monoclinic As₂Cu₅Ti₂ (#7) was studied in ML-r2SCAN+rVV10, where its enthalpy of formation equals -0.35 eV/atom.
Within ML-r2SCAN+rVV10, Y6SbS5 (C2/m) is found to have an enthalpy of formation of -2.13 eV/atom.